Neural-network predictions for possibly hypothetical materials.

1. junction between InAs and In0.5Al0.5As0.9375P0.0625 (substrate: InP(001)): ML-HSE06+SOC (remark: this method failed a lab check) hole barrier from the first layer into the second 0.43 eV